Output of a DFT surrogate for materials that may not exist:

[ML-r²SCAN] solid solution of nitrogen in copper at a temperature of 800 K: free energy of segregation to grain boundaries = -0.57 eV
[ML-r²SCAN] solid solution of carbon in molybdenum at a temperature of 650 K: free energy of segregation to grain boundaries = -2.25 eV
[ML-r²SCAN] solid solution of mercury in aluminum at a temperature of 700 K: free energy of segregation to grain boundaries = -0.42 eV
[ML-r²SCAN] solid solution of hafnium in aluminum at a temperature of 500 K: free energy of segregation to grain boundaries = -0.34 eV
[ML-r²SCAN] solid solution of tellurium in cobalt at a temperature of 550 K: free energy of segregation to grain boundaries = -0.86 eV
[ML-r²SCAN] solid solution of rhodium in tantalum at a temperature of 500 K: free energy of segregation to grain boundaries = -0.61 eV
[ML-r²SCAN] solid solution of lithium in copper at a temperature of 750 K: free energy of segregation to grain boundaries = -0.23 eV
[ML-r²SCAN] Ga in Cu at 800 K: free energy of segregation to grain boundaries = -0.22 eV
[ML-r²SCAN] solid solution of strontium in iridium at a temperature of 550 K: free energy of segregation to grain boundaries = -2.29 eV
[ML-r²SCAN] solid solution of tellurium in ruthenium at a temperature of 900 K: free energy of segregation to grain boundaries = -0.99 eV
[ML-r²SCAN] solid solution of nitrogen in platinum at a temperature of 700 K: free energy of segregation to grain boundaries = -0.35 eV
[ML-r²SCAN] Cd in Cu at 500 K: free energy of segregation to grain boundaries = -0.51 eV